Surrogate-model predictions

Within ML-predicted HSE06, In substituting for Hf paired with substitutional P on the O sublattice in monoclinic HfO2 [P21/c] is found to have a binding energy (positive if they attract) (between neutral defects) of 2.77 eV.